# Surrogate-model predictions for known or invented materials

Q: What does ML-HSE06 give for orthorhombic Ba3Ge3Sb4 (Fdd2, no. 43)?
A: The estimated Eg is 0.68 eV.

Task: estimate the ML-HSE06 result for hexagonal Li2MgHf2N4 (P63/mmc, no. 194).
Answer: estimated Eg 2.36 eV

Task: estimate the ML-HSE06 result for monoclinic Ti2Pd2GeSi (Pm, no. 6).
Answer: estimated Eg 1.02 eV

Q: What does ML-HSE06 give for Hf2Zr3Ti5In5N5 (P-3m1)?
A: The estimated Eg is 0.00 eV.

Q: What does ML-HSE06 give for monoclinic Tl2C2O4 (P21/c, no. 14)?
A: The estimated Eg is 4.03 eV.

Q: What does ML-GW (G₀W₀@r2SCAN) give for orthorhombic Ba2ZnAg2O6 (C2221, no. 20)?
A: The estimated Eg is 2.28 eV.

Q: What does ML-HSE06+D3 give for monoclinic In2O(NH)(OH)F (P21, no. 4)?
A: The estimated Eg is 3.09 eV.

Q: What does ML-HSE06 give for tetragonal Rb2V4O9 (P42/m, no. 84)?
A: The estimated Eg is 3.81 eV.

Q: What does ML-HSE06 give for LuWN3 (Pmc21)?
A: The estimated Eg is 2.40 eV.

Q: What does ML-HSE06+D3 give for KAlSe2 (C2/c)?
A: The estimated Eg is 3.73 eV.

Q: What does ML-HSE06 give for orthorhombic Re2O7 (P212121, no. 19)?
A: The estimated Eg is 4.29 eV.

Q: What does ML-HSE06+D3 give for rhombohedral CuC2Se2O6F6 (R-3, no. 148)?
A: The estimated Eg is 3.91 eV.

Q: What does ML-HSE06 give for triclinic PdB12S11O54 (P1, no. 1)?
A: The estimated Eg is 2.57 eV.

Task: estimate the ML-HSE06 result for KAl(NO3)(PO4) (P-1).
Answer: estimated Eg 5.42 eV

Task: estimate the ML-HSE06 result for GaSO3Cl2F (P-1).
Answer: estimated Eg 6.12 eV

Task: estimate the ML-HSE06 result for monoclinic Rb4Th2TeSeO12 (Cc, no. 9).
Answer: estimated Eg 4.21 eV

Q: What does ML-G0W0 with spin-orbit coupling give for orthorhombic Sr23MgHf4O32 (Cmmm, no. 65)?
A: The estimated Eg is 5.69 eV.

Task: estimate the ML-HSE06 result for rhombohedral TiCrF6 (R-3, no. 148).
Answer: estimated Eg 2.66 eV

Task: estimate the ML-HSE06 result for triclinic Ba6LaY(BO3)6 (P-1, no. 2).
Answer: estimated Eg 6.26 eV

Q: What does ML-HSE06 give for CaY2SnGe2 (R3)?
A: The estimated Eg is 0.00 eV.

Q: What does an ML model of an optimally tuned hybrid with spin-orbit coupling give for rhombohedral SnAlAsSi (R3m, no. 160)?
A: The estimated Eg is 1.00 eV.

Q: What does ML-HSE06 give for orthorhombic ordered MgI0.5Cl1.5 (Ima2, no. 46)?
A: The estimated Eg is 5.23 eV.

Q: What does ML-HSE06 give for BaTi6O13 (C2/m)?
A: The estimated Eg is 4.22 eV.

Q: What does ML-HSE06 give for triclinic Hf22H40N4 (P-1, no. 2)?
A: The estimated Eg is 0.00 eV.